Estimates, from a fitted model

For each compound: ML-estimated stiffness coefficient C12 [GPa]; ML-estimated thermal conductivity [W/(cm K)]; ML-estimated formation enthalpy [eV/at.]; ML-estimated atomic volume Ω [Å³ per atom]; ML-estimated melting point [K]
F2 | 3.57 0.0233 -0.22 15.2 78.0
TiW2O8 | 74 0.0370 -2.46 16.6 1591
Zr0.97Hf0.03C | 100 0.321 -1.07 13.2 3660
AuVMo | 167 0.261 -0.05 15.4 1762
Ca2Ge2C | 35.7 0.101 -0.40 20 1334
B2Pd | 192 0.448 -0.13 9.3 1645
La1.6Sr0.4CuO4 | 86 0.0264 -2.83 13.3 1930
ordered YAl2.5Ga2.5 | 50 0.278 -0.41 18.9 1098
PbPtF6 | 35.8 0.0107 -1.88 13.7 805
GaRbO2 | 51 0.0424 -2.14 16.4 1670
Re0.7Fe0.3 | 244 0.204 0.00 13.6 2271
hexagonal Al3NiGd3P2 (#189) | 51 0.103 -1.05 19.3 1749
Zn2O | 69 0.083 -0.97 14.0 1158
VLuS4 | 24.0 0.0252 -1.37 22 1440
LiAuF1.8H4.2 | 21.0 0.0162 -0.88 10.0 407
SmGe2Au2 (I4/mmm) | 65 0.210 -0.54 19.6 1352
YCsO2 | 59 0.0241 -2.98 18.4 2031
Yb0.7Er0.3N | 61 0.058 -1.81 13.8 2513
SrBr2O6 | 22.7 0.0163 -0.82 16.4 776
cubic Cu2AlDy (#225) | 68 0.285 -0.41 16.7 1311
Rh0.7Au0.3 | 181 0.71 0.11 14.8 1716
LiCaF3 | 39.9 0.0376 -3.82 11.1 1180
BiAgRb2I6 | 15.1 0.00307 -0.91 42 752
Sn2Nb2BaGe3O15 | 62 0.0183 -2.33 14.5 1469
La2ZnTeS3 | 44.1 0.0124 -1.91 26 1606
CdClF | 40.5 0.0195 -1.89 18.0 1025
Ga2V2Mn2Ho2S13 | 28.9 0.0138 -1.30 20 1311
cubic V0.8Cr0.2 (#229) | 126 0.333 -0.03 13.4 1943
Hf6Ru7N16 | 186 0.139 -0.78 10.6 2037
hexagonal Nb0.05Ta0.95Ge2 (#180) | 77 0.147 -0.28 16.3 1817
NbSb | 115 0.097 -0.38 21 1944
CsSn0.8Ge0.2Br3 | 8.9 0.00430 -1.35 38 721